Approximate values from a learned model for known or invented materials (not simulated directly)

Q: What does ML-HSE06 give for tetragonal Ca₁₇Co₃O₂₀ (space group I4/m, no. 87)?
A: The net magnetic moment is 0.00 μB/atom.